At the ML-r2SCAN+rVV10 with HSE06 band edges level, Zn on Cu's site in Cu2SiTe3 (Cc) (remark: further charges may be stable) shows a (+1/0) level relative to the valence band maximum of 0.82 eV.
At the ML-r²SCAN level, UZr₃C₄ (#156) shows a predicted E_gap of 0.00 eV.
According to ML-r2SCAN+rVV10, Pbam Ti9Se2(010) on I41/a BaMoO4(001) (remark: this method failed a lab check) has a work per unit area to separate the interface into two free surfaces of 1.46 J/m^2.
According to ML-r²SCAN, ordered Ti₀.₅Zr₀.₅ (#11) has a bare plasma frequency ω_pl of 2.63 eV.